crystal	symmetry	case	theory	result
Ga8Si	Imma	(011) surface	ML-RPBE	RPBE-calculated adsorption energy E_ads for OH -0.06 eV
rhombohedral Ta₂NbCoW₄(011̄2)	R3, no. 146	-	ML-RPBE	C adsorption energy (RPBE) 0.75 eV
trigonal NaAgCdS₂(101̄0)	P3m1, no. 156	-	an ML model of the study of adsorption in HSE06+D4 (starting from r²SCAN's structures)	adsorption energy of hydrogen from HSE06 with the D4 dispersion correction 0.74 eV
Hg2ZnS3	P42/mmc	(100) surface	ML-RPBE	S adsorption energy (RPBE) 0.97 eV
monoclinic Y₂ZnPtO₆(011)	P2₁/c, no. 14	-	an ML model of the study of adsorption in HSE06+D4 (starting from r²SCAN's structures)	adsorption energy of hydrogen from HSE06 with the D4 dispersion correction -0.84 eV
Te4O3	P2/m	(110) surface	an ML model of the study of adsorption in HSE06 (starting from r²SCAN+rVV10's structures)	CO adsorption energy (HSE06) -0.16 eV
orthorhombic Rh₂P(210)	Pnma, no. 62	-	ML-RPBE	N adsorption energy (RPBE) 0.51 eV
cubic Nb₆CrGa(210)	Pm3̄, no. 200	-	ML-RPBE	H adsorption energy (RPBE) -0.85 eV
orthorhombic Nd₂GaTe(110)	Cmcm, no. 63	-	ML-r²SCAN	H adsorption energy (r2SCAN) -0.54 eV
orthorhombic BaAg₂AlS₄(013)	I222, no. 23	-	ML-r²SCAN	S adsorption energy (r2SCAN) 0.03 eV
orthorhombic SmIr₂Sb(011)	Pmma, no. 51	-	ML-RPBE	H adsorption energy (RPBE) -0.54 eV
tetragonal Ni₅Si₄Zn(115)	P4/mmm, no. 123	-	ML-RPBE	N adsorption energy (RPBE) 0.16 eV
orthorhombic Th₄B(111)	Cmce, no. 64	-	an ML model of the study of adsorption in HSE06+D4 (starting from r²SCAN's structures)	adsorption energy of hydrogen from HSE06 with the D4 dispersion correction -1.08 eV
TiNb2	C2/m	(111) surface	ML-RPBE	C adsorption energy (RPBE) 0.47 eV
rhombohedral La₃Co₇B₂(022̄1)	R3̄m, no. 166	-	ML-RPBE	RPBE-calculated adsorption energy E_ads for OH -1.52 eV
hexagonal PdRhSn(0001)	P6₃/mmc, no. 194	-	ML-RPBE	S adsorption energy (RPBE) -0.54 eV